amorphous Se37Si21Ge7Al35 was studied in ML-r2SCAN with HSE06's shift (remark: a learned potential made the glass; this method failed a lab check), where its predicted E_Tauc equals 1.8 eV.
Within ML-HSE, TeIn4O6Cl2 (space group P-1, No. 2) is found to have a predicted energy band gap of 2.8 eV.